# Surrogate-model predictions for materials that may not exist

Calculations on Fe on the Hf site (FeHf) in Hf2ON2 (I4/mmm, No. 139) (at the defect's most favorable μ limit) with ML-r2SCAN with HSE06 band edges (remark: further charges may be stable) yield a formation energy with Fermi level in mid gap of 3.61 eV.

With ML-r2SCAN+rVV10 with HSE06 band edges, we obtain for Sc on the Cd site (ScCd) in CdRbCl3 (Pnma, No. 62) (remark: further charges may be stable) a transition level above valence band (+1/0) of 4.03 eV.

Calculations on Au5Sn on ZnSe(001) with ML-r2SCAN with HSE06 band edges (remark: this method failed a lab check) yield an electron barrier of 1.15 eV.

With ML-r2SCAN with hybrid band edges, we obtain for a-Mg2Nb2O7 on monolayer molybdenum disulfide (remark: a learned potential made the glass; this method failed a lab check) an electron barrier of 1.60 eV.

Calculations on Na in Ir at 600 K with ML-r2SCAN yield a free energy of segregation to grain boundaries of -0.93 eV.

Calculations on a-As9Sb52Se39 with ML-r2SCAN+rVV10 (remark: a learned potential made the glass) yield a Young's modulus of 24.5 GPa.

Calculations on the In2Ag4Ca3 (010) surface (C2/m, No. 12) with ML-r2SCAN yield a surface energy of 0.86 J/m2.

Calculations on the AuGeSe (210) surface (Pca21, No. 29) with ML-r2SCAN+rVV10 yield a work function of 4.99 eV.

Calculations on TaSrF7 (P21/m, No. 11) with ML-r2SCAN yield an electronic permittivity of 2.40.

With ML-r2SCAN+rVV10 with HSE06 band edges, we obtain for Fm-3m TiC(100) on F-43m TiPtGe(110) (remark: this method failed a lab check) an electron barrier of 0.89 eV.

With ML-r2SCAN+rVV10, we obtain for LaSn2SiSe3Bi (P1, No. 1) (remark: without LO-TO splitting) a top optical phonon of 381 cm-1.

Calculations on monolayer tin disulfide supported on cobalt disilicide (110) with ML-r2SCAN+rVV10 yield a unrelaxed work of separation of 4.08 J/m².